Surrogate-model predictions

[ML-predicted r²SCAN+rVV10] Na(111) (Im-3m) on top of Cr3C(010) (Pnma): ideal work of separation = 1.5 J/m^2
[ML-predicted r²SCAN+rVV10] ZrO2(001) (P4_2/nmc) on top of Ca2Ta2O7(100) (Fd-3m): ideal work of separation = 1.61 J/m^2
[ML-predicted r²SCAN+rVV10] Pmmm KAuO2(010) on F-43m BeTe(110): ideal work of separation = 0.24 J/m^2
[ML-predicted r²SCAN+rVV10] Pd3Sn(111) (Pm-3m) on top of Ge(110) (Fd-3m) (remark: this method failed a lab check: work of separation): ideal work of separation = 2.17 J/m^2
[ML-predicted r²SCAN+rVV10] RuAl(110) (Pm-3m) on top of LiNbO2(0001) (P6_3/mmc) (remark: this method failed a lab check: work of separation): ideal work of separation = 1.04 J/m^2
[ML-predicted r²SCAN+rVV10] InSe(0001) (P-6m2) on top of TlInSe2(100) (I4/mcm): ideal work of separation = 0.22 J/m^2
[ML-predicted r²SCAN+rVV10] I41/amd HfSiO4(110) on Fd-3m ZnFe2O4(100): ideal work of separation = 1.47 J/m^2
[ML-predicted r²SCAN+rVV10] PbS(100) (Fm-3m) on top of ZrO2(111) (Fm-3m): ideal work of separation = 0.57 J/m^2